{"formula": "ordered ZnSnAs1.5P0.5", "sg": "C2", "case": "point defect H_i", "xc": "ML-HSE06 hybrid DFT", "remark": "further charges may be stable", "(0/1+) thermodynamic transition level below the conduction band edge [eV]": 0.02}
{"formula": "F3 O1 V1", "sg": "P21/c", "case": "point defect O_F", "xc": "ML-HSE06 hybrid DFT", "remark": "further charges may be stable", "(0/1+) thermodynamic transition level below the conduction band edge [eV]": 3.26}
{"formula": "V2MoO8", "sg": "Cm", "case": "Cl on O's site", "xc": "ML-HSE06 hybrid DFT", "remark": "further charges may be stable", "(0/1+) thermodynamic transition level below the conduction band edge [eV]": 0.54}
{"formula": "calcium gold oxide CaAu2O4", "sg": "I41/a", "case": "point defect C_Ca", "xc": "ML-HSE06 hybrid DFT", "remark": "further charges may be stable", "(0/1+) thermodynamic transition level below the conduction band edge [eV]": 1.88}